Within ML-r2SCAN meta-GGA, amorphous Sb68Sn17Ga15 oxide (remark: a learned potential made the glass) is found to have a static relative permittivity of 14.2.
Mg2Zn7Cu3Ni2 (space group P2) was studied in ML-r2SCAN meta-GGA, where its modulus of rigidity equals 46.8 GPa.